Output of a DFT surrogate for real and hypothetical materials

Calculations on Pd₃Ag₃Cu₂ (Immm, #71) with ML-DFT-r2SCAN yield a unscreened plasma energy of free electrons of 5.88 eV.